Compound, Space group, Functional, Result
Fe4SrRb8As2S14, #5, ML-r²SCAN+rVV10, estimated smallest valence-to-conduction band separation at the same k-point 1.2 eV
CaPtZn4, Cmcm, ML-r2SCAN, maximum Drude plasma frequency 5.8 eV